BiZn₃Si₃F₂₁ in P42₁2 | ML-PBE0 | static dielectric constant ε0: 6.53
Na₃Mo₇WF₄₃ in C2/c | ML-r²SCAN+U+rVV10 and HSE06 | static dielectric constant ε0: 5.24
CaBi₂ZrS₆ in P3̄m1 | ML-r²SCAN and HSE06 | static dielectric constant ε0: 38.4
RbTiIO₆ in P312 | ML-HSE06 | static dielectric constant ε0: 9.4